Within ML-r2SCAN with hybrid band edges, an a-Si₀.₉Al₀.₁N₁.₃/Ge gate stack (remark: a learned potential made the glass; this method failed a lab check) is found to have a conduction band lineup (Si₀.₉Al₀.₁N₁.₃ measured from Ge) of 2.44 eV. Within ML-r2SCAN+U, tetragonal Mn₂O₄Sn (210) (P4₃22) is found to have a surface energy σ of 1.23 J m⁻². YIr on Si(001), with segregated Mg was studied in ML-r2SCAN with HSE06 band edges (remark: this method failed a lab check), where its φ_Bn equals 0.29 eV. rhombohedral BeGaInO₄ (R3m) was studied in ML-evGW0, where its estimated energy gap equals 4.73 eV. Within ML-r2SCAN, orthorhombic ScZn₂Zr₂ (310) (Cmcm) is found to have a surface energy σ of 1.69 J m⁻². Within ML-r2SCAN, the (118) surface of LaCrRuP2 (I-4m2) is found to have a surface energy σ of 1.30 J m⁻². Within ML-r2SCAN+rVV10, P6/mmm TaB2(10-11) on P42/mnm TaO2(100), fit 2 (remark: this method failed a lab check) is found to have an interface separation energy of 1.55 J m⁻². rhombohedral Pd₃Te₈ (R3̄) was studied in ML-r2SCAN, where its shear modulus G equals 23.2 GPa. Coᵢ in wolframite InNbO₄ was studied in ML-r2SCAN with HSE06 band edges (remark: further charges may be stable), where its (+/0) charge transition level above the VBM equals 3.86 eV. N interstitial migration in orthorhombic N₂OSrW (Pca2₁) (ion charge: 2, path: the easiest) was studied in ML-r2SCAN on a learned potential's paths, where its migration barrier equals 0.68 eV. a hexagonal InN(112̄0)/orthorhombic LaGaO₃(100) heterostructure was studied in ML-r2SCAN+rVV10 with HSE06 band edges, where its valence band lineup (InN measured from LaGaO₃) equals 1.81 eV. SrAg2Cd4 (P42/mnm) was studied in ML-r2SCAN, where its estimated energy gap equals 0.00 eV. cubic LuRh₂(111) on top of cubic TiN(100) was studied in ML-r2SCAN+rVV10 (remark: this method failed a lab check), where its interface separation energy equals 2.55 J m⁻². FeNi2O6 (Cm) was studied in ML-GW (G0W0@r2SCAN), where its estimated energy gap equals 1.02 eV. hexagonal AsSc₃Te₃ (P6₃/m) was studied in ML-r2SCAN+rVV10 (remark: without LO-TO splitting), where its highest-frequency Γ mode without LO–TO splitting equals 275 cm^-1. the AlSb/Ge₀.₉₆₈₇₅Si₀.₀₃₁₂₅ interface on a (110) GaAs₀.₈₇₅P₀.₁₂₅ substrate was studied in ML-HSE06 + spin-orbit coupling (remark: this method failed a lab check), where its conduction band lineup (Si₀.₀₃₁₂₅Ge₀.₉₆₈₇₅ measured from AlSb) equals 0.39 eV.